# A fitted model's guesses for possibly hypothetical materials (not first-principles results)

ML-r2SCAN and r2SCAN+rVV10 predicts that tetragonal Ba₄SnP₄ (space group #137) has a static relative permittivity of 19.

ML-r2SCAN+U, with HSE06's ε∞ gives trigonal Mg₂Sc₂O₅ (space group #157) a static relative permittivity of 13.

ML-r2SCAN+U, with HSE06's ε∞ gives triclinic Mg₂NiO₄ (space group #1) a static relative permittivity of 11.

ML-r²SCAN gives BeIn2Ge3O10 (space group P21/m) a static relative permittivity of 9.

ML-r²SCAN predicts that rhombohedral AgLaSe₂ (space group #166) has a static relative permittivity of 19.

ML-r2SCAN+U, with HSE06's ε∞ predicts that tetragonal Ba₃Hf₂O₇ (space group #139) has a static relative permittivity of 30.

ML-r2SCAN and r2SCAN+rVV10 predicts that tetragonal SrPb₃Se₁₂ (space group #113) has a static relative permittivity of 27.

ML-r2SCAN+rVV10 and HSE06 gives C10H8Cl2CdB2 (space group P64) a static relative permittivity of 3.9.

ML-r²SCAN gives orthorhombic Ba₂AcTlH₁₈RuPt₂ (space group #54) a static relative permittivity of 15.

ML-r2SCAN and r2SCAN+rVV10 predicts that monoclinic Ba₃B₂Se₆ (space group #15) has a static relative permittivity of 10.

ML-r2SCAN0 predicts that cubic Mg₃CdTe₄ (space group #215) has a static relative permittivity of 8.

ML-r2SCAN and r2SCAN+rVV10 gives monoclinic Pb₅S₂I₆ (space group #12) a static relative permittivity of 25.

ML-r2SCAN+U and HSE06 gives triclinic magnesium cobalt pyrophosphate (space group #2) a static relative permittivity of 7.

ML-r2SCANh gives orthorhombic Si₂GeSe₃S₃ (space group #24) a static relative permittivity of 7.

ML-r2SCAN and r2SCAN+rVV10 gives orthorhombic Sr₂BiAlS₅ (space group #36) a static relative permittivity of 21.

ML-r2SCAN and HSE06 gives hexagonal Er₃MnGaS₇ (space group #173) a static relative permittivity of 16.

ML-r²SCAN gives trigonal Ag₅PSe₄Cl₂ (space group #144) a static relative permittivity of 12.

ML-r2SCAN+rVV10 gives orthorhombic KBa₂LiAlTe₇As (space group #62) a static relative permittivity of 16.

ML-HSEsol gives tetragonal Ag₂MgSiTe₄ (space group #82) a static relative permittivity of 9.

ML-r2SCAN and r2SCAN+rVV10 predicts that rhombohedral Fr₃ZnBr₃Cl₈ (space group #166) has a static relative permittivity of 8.

ML-PBEsol+U gives rhombohedral K₄CaF₆ (space group #167) a static relative permittivity of 7.

ML-r²SCAN predicts that orthorhombic Li₂BaS₂ (space group #59) has a static relative permittivity of 11.

ML-r2SCAN+rVV10 gives orthorhombic BaSr₃Tb₂In₂Te₁₀ (space group #36) a static relative permittivity of 14.

ML-r²SCAN predicts that cubic B₄As₃P (space group #215) has a static relative permittivity of 9.